Estimates from a network trained on simulations for possibly hypothetical materials.

KPtH3 (Cmcm)
functional: ML-r2SCAN
estimated bandgap energy: 1.1 eV

1L WSi₂N₄ contacted by CoSi₂ (110)
functional: ML-r2SCAN+rVV10 with HSE06 band edges
remark: this method failed a lab check
E_c − E_F at the interface: 1.8 eV

Cu2 Rh1 Sn1 Ta4 (R3̄m)
functional: ML-r2SCAN
free-carrier plasma frequency: 3.6 eV

LiGa3As2S2 (P-4m2)
functional: ML-r2SCAN
B_0: 60 GPa

amorphous SiBTaOx (Si:B:Ta = 46:33:21)
functional: ML-r2SCAN+rVV10
remark: a learned potential made the glass
Young's modulus: 53 GPa

CaAgF6 (P-1)
functional: ML-r2SCAN
remark: without LO-TO splitting
maximum zone-center phonon frequency (no LO-TO splitting): 582 cm⁻¹

In1 Li1 Mg1 Mo3 O12 (Pna2₁), temperature: 300
functional: ML-r2SCAN
direction-averaged phonon thermal conductivity of the isotopically pure crystal at 300 K from the Boltzmann transport equation with r2SCAN: 1.0 W/mK

Ag2 La2 O2 S1 Te1 (P4mm), (001) facet, from the bulk band edges
functional: ML-HSE06
ionization potential: 5.3 eV

Ge2 Rh2 Sr1 (I4/mmm)
functional: ML-r2SCAN
average linear thermal expansion coefficient at 300 K: 11 10⁻⁶/K

Ag3Au5Se4 (R-3m)
functional: ML-HSEsol
estimated bandgap energy: 1.4 eV

Sr2YSbO6 (C2/m)
functional: ML-HSE06 with spin-orbit coupling where it matters, over all directions
electron effective mass: 0.5 m₀

InₓGa₁₋ₓAs (x = 0.6875)/InAs heterojunction on GaSb(001)
functional: ML-HSE06 + SOC
remark: this method failed a lab check
barrier height for holes going from In₀.₆₈₇₅Ga₀.₃₁₂₅As to InAs: 0.1 eV

Ti₃AlC₂ contact on β-Ga₂O₃ (001)
functional: ML-r2SCAN
specific interfacial energy: -3.3 J m-2

Li1 Na1 Te2 Zn1 (Cmc2₁)
functional: ML-r2SCAN+rVV10
B_0: 29 GPa

Mo₂C (111) [Pbcn]/RuGe (100) [P2₁3] interface
functional: ML-r2SCAN+rVV10
remark: this method failed a lab check
work of separation: 4.2 J m-2

Ag1 La3 Y4 (P4/mmm)
functional: ML-r2SCAN
estimated bandgap energy: 0.0 eV

MoO₂ (100) [P4₂/mnm]/Bi₂Al₄O₉ (100) [Pbam] interface
functional: ML-r2SCAN+rVV10
remark: this method failed a lab check
work of separation: 0.2 J m-2

B2 Ca3 Ni5 (P4/mbm)
functional: ML-r2SCAN
E_form: -0.2 eV/atom

Ag2 Cl5 Cu2 (P2₁/m), neutral Ag vacancy, under silver-rich conditions
functional: ML-r2SCAN+rVV10
defect formation enthalpy ΔH_f: 0.8 eV

amorphous Hf61Mo39 oxide
functional: ML-r2SCAN
remark: a learned potential made the glass
DC dielectric constant: 16

Hf1 Pb4 Pd15 (I4̄3d)
functional: ML-r2SCAN
free-carrier plasma frequency: 2.3 eV

amorphous Si58B29Sn13 oxide
functional: ML-r2SCAN
remark: a learned potential made the glass
DC dielectric constant: 4.6

Sr3Ca3Zr2SnS2O10 (C2/c)
functional: ML-r2SCAN
m_h: 2.0 m₀

ScNi₂Ga contact on In₂AsP (001)
functional: ML-r2SCAN
specific interfacial energy: -0.2 J m-2